Estimated by a model fitted to DFT

tetragonal Ta2Si(101)/orthorhombic ScSi(001)
functional: estimated r2SCAN+rVV10
interfacial work of separation: 3.02 J/m^2

orthorhombic Sr2Sn(100)/rhombohedral LiCoO2(0001)
functional: estimated r2SCAN+rVV10
interfacial work of separation: 1.74 J/m^2

Pt(001)/M′-fergusonite-type YTaO4(−111) interface
functional: estimated r2SCAN+rVV10
remark: this method failed a lab check: a work of adhesion's change between two substrates
interfacial work of separation: 1.07 J/m^2

rhombohedral Bi2Te2Se(0001)/rhombohedral NaLuS2(0001)
functional: estimated r2SCAN+rVV10
interfacial work of separation: 0.33 J/m^2

P63/mmc Ru(10-10) on Pbcn AlTaO4(010)
functional: estimated r2SCAN+rVV10
remark: this method failed a lab check: work of separation
interfacial work of separation: 1.7 J/m^2

bcc Na(100)/tetragonal TiH2(101)
functional: estimated r2SCAN+rVV10
interfacial work of separation: 0.71 J/m^2

oP10-CrB4(100)/tetragonal Hf3Ge2(100)
functional: estimated r2SCAN+rVV10
interfacial work of separation: 4.45 J/m^2

tetragonal TiH2(101)/cubic K2Se(111)
functional: estimated r2SCAN+rVV10
remark: this method failed a lab check: work of separation
interfacial work of separation: 0.31 J/m^2

fcc Cu(110)/rhombohedral ZnTiO3(10-14)
functional: estimated r2SCAN+rVV10
remark: this method failed a lab check: work of separation
interfacial work of separation: 1.25 J/m^2

cubic La(110)/rhombohedral PrAlO3(11-20)
functional: estimated r2SCAN+rVV10
remark: this method failed a lab check: work of separation
interfacial work of separation: 2.12 J/m^2

Pm-3m ScPt(110) on Cmcm BaZnOS(110)
functional: estimated r2SCAN+rVV10
remark: this method failed a lab check: work of separation
interfacial work of separation: 2.03 J/m^2

cubic YZn(100)/orthorhombic BaTiO3(100)
functional: estimated r2SCAN+rVV10
remark: this method failed a lab check: work of separation
interfacial work of separation: 2.52 J/m^2

rhombohedral Pt2Te3(0001)/α-Ti2Se(010)
functional: estimated r2SCAN+rVV10
interfacial work of separation: 1.52 J/m^2

Fm-3m LaTe(100) on R-3m Bi(01-12)
functional: estimated r2SCAN+rVV10
interfacial work of separation: 1.29 J/m^2

B2 TiTc(110)/wolframite InNbO4(110)
functional: estimated r2SCAN+rVV10
remark: this method failed a lab check: work of separation
interfacial work of separation: 2.41 J/m^2

P4132 Ta3Al2C(110) on I-42d CuInSe2(110)
functional: estimated r2SCAN+rVV10
remark: this method failed a lab check: work of separation
interfacial work of separation: 2.22 J/m^2

orthorhombic ZrGeTe4(010)/perovskite LaRhO3(001)
functional: estimated r2SCAN+rVV10
interfacial work of separation: 0.72 J/m^2

P21/c Co2Al9(101) on P63/mmc Ti2GaC(0001)
functional: estimated r2SCAN+rVV10
interfacial work of separation: 4.17 J/m^2

hexagonal MoC(11-20)/orthorhombic YCuS2(100)
functional: estimated r2SCAN+rVV10
remark: this method failed a lab check: work of separation
interfacial work of separation: 1.56 J/m^2

Fm-3m InTe(111) on Fd-3m Bi2Ir2O7(111)
functional: estimated r2SCAN+rVV10
interfacial work of separation: 1.39 J/m^2

fcc Rh(111)/tetragonal YB4(110)
functional: estimated r2SCAN+rVV10
interfacial work of separation: 4.26 J/m^2

L21 Co2FeAl(100)/orthorhombic BiInO3(010)
functional: estimated r2SCAN+rVV10
remark: this method failed a lab check: work of separation
interfacial work of separation: 2.01 J/m^2

monoclinic Co2Al9(101)/orthorhombic FeAl6(001)
functional: estimated r2SCAN+rVV10
interfacial work of separation: 2.92 J/m^2

tetragonal Hf2Si(001)/rock-salt CdO(100)
functional: estimated r2SCAN+rVV10
remark: this method failed a lab check: work of separation
interfacial work of separation: 4.29 J/m^2